# Machine-learning estimates for known or invented materials

Mn6TiO12 in R-3 by ML-r²SCAN+U -> slope of ln(magnetic moment) vs. ln(volume) 0.36
Na4Ag2Te3S9 in Fmm2, at 300 K by ML-r²SCAN+rVV10 -> percent of lattice heat conduction due to interband phonon tunneling 42.9
AsCdS2Cl in Pnma, at 300 K by ML-r2SCAN -> median MFP of heat-carrying phonons 13.2 nm
Sr2Si9Al in P4/mmm by ML-r2SCAN -> color coordinate L* 73.4